Machine-learning estimates, not calculations

tetragonal Co2B(101)/D03 Fe3Al(100) stack
functional: surrogate r2SCAN+rVV10
interface separation energy: 4.63 J m-2

HfGeO4(001) with a Cd(0001) overlayer
functional: surrogate r2SCAN+rVV10
remark: this method failed a lab check: a work of adhesion's change between two substrates
work of interfacial separation per unit area: 0.5 J m-2

L21 Co2FeAl(111)/hexagonal WC(10-10) stack
functional: surrogate r2SCAN+rVV10
interface separation energy: 4.6 J m-2

CsCl-type HoHg(111)/CaCu5-type YCo5(11-21) stack
functional: surrogate r2SCAN+rVV10
interface separation energy: 3.24 J m-2